Properties predicted by machine learning for real and hypothetical materials (not calculations).

We ran ML-r2SCAN+rVV10 on the (10-1) surface of RhSbS3 in P21/m (from the bulk band edges) and found that its E_vac − E_VBM is 5.18 eV. When an In0.125Ga0.875As0.6875P0.3125/Ga0.75In0.25P heterostructure (substrate: AlAs0.5625P0.4375(110)) is calculated with ML-HSE06 + spin-orbit coupling (remark: this method failed a lab check), the Ev(In0.125Ga0.875As0.6875P0.3125) - Ev(In0.25Ga0.75P) is 0.44 eV. We ran ML-r2SCAN with HSE06's shift on amorphous Fe54Ta29Y17 oxide (remark: a learned potential made the glass; this method failed a lab check) and found that its estimated band gap energy by the Tauc method is 4.23 eV. We ran ML-r2SCAN on a trigonal SrLa4Si3O13(0001) slab in P-3 and found that its E_vac − E_VBM is 5.06 eV. When orthorhombic Hf3CuOs3Pd7Pt3 in Cmmm is calculated with ML-r2SCAN, the E_f is -0.52 eV per atom. When Sc in dilute solid solution in face-centered cubic nickel is calculated with ML-r2SCAN, the solution enthalpy referenced to the pure solute element is -0.78 eV. When triclinic Ni2Te8Pd3 in P-1 is calculated with ML-r2SCAN, quasi-harmonic to first order, the mean linear thermal expansion coefficient at 300 K from r2SCAN is 13.0 ×10⁻⁶ K⁻¹. When monoclinic Hg3Cl6O11 in C2/m is calculated with ML-HSE06, the ε_inf is 3.15. When the (111) surface of ScRu3Zn9 in C2/m is calculated with ML-RPBE, the Cl adsorption energy (RPBE) is -1.52 eV. When Y(NH3)5(BH4)3 in P63 is calculated with ML-HSE06, the estimated energy band gap is 6.73 eV. When Pd3Sn deposited on c-BN(001) is calculated with ML-r2SCAN with HSE06 band edges (remark: this method failed a lab check), the ΦBn is 3.47 eV. When Rb2GeSbOS3I in P21 is calculated with ML-r2SCAN+rVV10, the electron effective mass is 0.92 m_e. When Ca(001) in contact with Zr-terminated ZrB2(0001) is calculated with ML-r2SCAN+rVV10 (remark: this method failed a lab check), the W_sep is 1.83 J m-2. When orthorhombic Ra2As2Se5 in Pca2_1 is calculated with ML-HSE06, the estimated energy band gap is 1.64 eV. When an orthorhombic trisilicon tetranitride(1 2 1) slab in Imma is calculated with ML-r2SCAN, the E_vac − E_VBM is 5.95 eV. When an orthorhombic sodium lithium indium antimonide Na2LiInSb2(0 1 0) slab in Ibam is calculated with ML-r2SCAN+rVV10, the E_vac − E_VBM is 3.14 eV.